SiGe (Ge content 90.625%)/AlGaAs (Al content 68.75%) interface, coherently strained to (001)-oriented GaAs by ML-HSE06+SOC (remark: this method failed a lab check) -> electron barrier from the first layer into the second 0.16 eV
Bi4S3Se3 (Cm), 300 K by ML-r²SCAN+rVV10 -> isotopically pure lattice thermal conductivity 1.45 W/(m K)